ML-DFT-HSE06 gives M'-erbium orthotantalate a high-frequency relative permittivity of 4.08.